Estimates for ideal, clean interfaces

| formula | theory | remark | interfacial work of separation [J/m^2] |
|---|---|---|---|
| cubic NdCd (100) on a cubic YbIn (111) substrate | surrogate r2SCAN+rVV10 | - | 2.2 |
| orthorhombic Y₃Ge₄ (001) on a hexagonal SrAg₅ (112̄1) substrate | surrogate r2SCAN+rVV10 | - | 1.7 |
| Fm-3m Ag(110) on P-3m1 Ni2In3(10-10) | surrogate r2SCAN+rVV10 | - | 2 |
| cubic Au (100) on an orthorhombic Mg₂SiO₄ (101) substrate | surrogate r2SCAN+rVV10 | this method failed a lab check: work of separation | 1 |
| cubic V₃Sn (100) on a cubic TbZn (110) substrate | surrogate r2SCAN+rVV10 | - | 2.9 |
| Pd (111) coating on Zr-ended CaZrO₃ (010) (orthorhombic perovskite structure) | surrogate r2SCAN+rVV10 | this method failed a lab check: a work of adhesion's change between two substrates | 1.5 |
| rhombohedral KDyS₂ (101̄4) on a tetragonal Ba₃TiS₅ (001) substrate | surrogate r2SCAN+rVV10 | - | 0.7 |
| cubic Au (111) on a cubic NdPt₂ (110) substrate | surrogate r2SCAN+rVV10 | - | 2.6 |
| rhombohedral ZrCl₂ (0001) on a cubic KMgF₃ (100) substrate | surrogate r2SCAN+rVV10 | - | 0.2 |
| cubic Ir (111) on a tetragonal NbIr (110) substrate | surrogate r2SCAN+rVV10 | - | 5.8 |
| R-3m B6As(01-12) on Fm-3m ZrO2(111) | surrogate r2SCAN+rVV10 | - | 1.8 |
| orthorhombic CrB₄ (100) on a cubic Mo (110) substrate | surrogate r2SCAN+rVV10 | - | 6 |